* Gd6NNb2 in C2/m, (40-1) face: ML-r²SCAN+rVV10 surface energy σ 1.22 J/m^2
* Cd12PdSe16Zn3 in P-43m, Se-on-Cd antisite defect (SeCd): ML-DD-RSH-CAM (remark: further charges may be stable) ε(0/+1) − E_v 0.60 eV
* film of Pt (100) [Fm-3m] on Rb2TeCl6 (110) [Fm-3m]: ML-r²SCAN+rVV10 (remark: this method failed a lab check) work of separation 0.86 J/m^2
* glassy germanium-silicon-sulfur (30 at.% Ge, 31 at.% Si and 39 at.% S): ML-r²SCAN with HSE06's shift (remark: a learned potential made the glass; this method failed a lab check) estimated E_Tauc 1.21 eV
* BaP2Pd2Y in P-3m1, (0001) face: ML-r2SCAN electron work function 1.48 eV
* amorphous Sb84Sc16 oxynitride with 10% N: ML-r2SCAN (remark: a learned potential made the glass) estimated band gap including tail states 2.38 eV
* Sc6Hf2Zr in Cmcm, (151) surface: an ML model of the study of adsorption in HSE06+D4 (starting from r²SCAN's structures) ΔE_ads of S (HSE06-D4) -3.88 eV
* Sr3Ga2P4 in Pnnm: ML-r²SCAN and r²SCAN+rVV10 static ε_r 15.4
* CaDyFeO6Pt in Pnma: ML-r2SCAN effective mass of electrons 3.2 m0
* CaSe5Y3 in C2/m: ML-r2SCAN bulk elastic modulus 58 GPa
* Ag2HgSe4Si in Pmn21, Hg-on-Ag antisite defect (HgAg): ML-r²SCAN with HSE06 band edges (remark: further charges may be stable) ε(0/+1) − E_v 1.02 eV
* Mg4MoPt18Zr in P4/nbm: ML-r2SCAN bulk elastic modulus 220 GPa
* Ba4ZrSb4 in P21/c: ML-r2SCAN bulk elastic modulus 27.2 GPa
* NaErS2 in R-3m, N on S's site: ML-r²SCAN with HSE06 band edges (remark: further charges may be stable; 4f levels left out) ε(-1/0) − E_v 0.73 eV
* P21/c MoO2(010) on R-3m CuAlO2(01-12): ML-r²SCAN+rVV10 (remark: this method failed a lab check) work of separation 1.07 J/m^2
* As4GeO8 in F-43m, neutral vacancy on the As sublattice (VAs), As-rich: ML-r²SCAN+rVV10 formation energy 3.63 eV